Estimated by a model fitted to DFT

Within ML-estimated r2SCAN+rVV10, cubic TiN (100)/hexagonal NiSb (10-10) is found to have a work of separation of 0.9 J/m².
Within ML-estimated r2SCAN+rVV10, CsCl-type VTc (110)/trigonal Ag$_{2}$F (10-10) is found to have a work of separation of 2.7 J/m².
Within ML-estimated r2SCAN+rVV10, tetragonal BaTiO$_{3}$ (110)/tetragonal AlGaAs$_{2}$ (100) [zincblende (110)] is found to have a work of separation of 1.7 J/m².
Within ML-estimated r2SCAN+rVV10, Pb(001) on ZnTiO3(10−14) (ilmenite structure) (remark: this method failed a lab check: a work of adhesion's change between two substrates) is found to have a work of separation of 0.5 J/m².
Within ML-estimated r2SCAN+rVV10, cubic SrTl (100)/tetragonal Ba$_{3}$In$_{2}$O$_{6}$ (001) (remark: this method failed a lab check: work of separation) is found to have a work of separation of 1.5 J/m².
I4/mmm Sr3Ti2O7(001) on Ibam Na3AgO2(001) was studied in ML-estimated r2SCAN+rVV10, where its work of separation equals 1 J/m².
cubic Ir (100)/tetragonal AgInS$_{2}$ (110) was studied in ML-estimated r2SCAN+rVV10 (remark: this method failed a lab check: work of separation), where its work of separation equals 2.8 J/m².
orthorhombic V$_{3}$B$_{4}$ (110)/cubic PbS (100) was studied in ML-estimated r2SCAN+rVV10 (remark: this method failed a lab check: work of separation), where its work of separation equals 1.7 J/m².
Within ML-estimated r2SCAN+rVV10, Pt3Sn(111) on WSi2(101) (molybdenum disilicide structure) (remark: this method has passed no lab check, and failed one on pairs that react) is found to have a work of separation of 3.3 J/m².
a Pt$_{3}$Sn (111)/B-terminated NbB$_{2}$ (0001) stack was studied in ML-estimated r2SCAN+rVV10 (remark: this method has passed no lab check, and failed one on pairs that react), where its work of separation equals 3 J/m².
Within ML-estimated r2SCAN+rVV10, antifluorite Na$_{2}$Te (110)/monoclinic YTaO$_{4}$ (001) is found to have a work of separation of 0.7 J/m².
orthorhombic InS (010)/hexagonal NaO (10-10) was studied in ML-estimated r2SCAN+rVV10, where its work of separation equals 1.1 J/m².
Within ML-estimated r2SCAN+rVV10, ε-Ni$_{3}$N (0001)/orthorhombic CoB (001) is found to have a work of separation of 4.6 J/m².
M'-type GdTaO$_{4}$ (001)/rhombohedral Al$_{6}$Ge$_{5}$ (10-11) was studied in ML-estimated r2SCAN+rVV10, where its work of separation equals 1.4 J/m².
Im-3m W(110) on Fm-3m Rb2Te(110) was studied in ML-estimated r2SCAN+rVV10 (remark: this method failed a lab check: work of separation), where its work of separation equals 1 J/m².
Cmce Ga(001) on R-3m Sr2NBr(10-14) was studied in ML-estimated r2SCAN+rVV10 (remark: this method failed a lab check: work of separation), where its work of separation equals 1.1 J/m².